{"compound": "Ca3AlAs3 (calcium aluminum arsenide)", "space_group": "Pnma, orthorhombic", "system": "calcium vacancy, under the most favorable growth conditions for the defect", "method": "ML-r2SCAN with HSE06 band edges", "remark": "further charges may be stable", "formation energy ΔEf with the Fermi level at the center of the bandgap [eV]": 1.2}
{"compound": "Mn3Ga30Ni2Ge5 (manganese gallium nickel germanide)", "space_group": "Fm-3m, cubic", "method": "ML-r2SCAN meta-GGA", "modulus of rigidity (G) [GPa]": 32}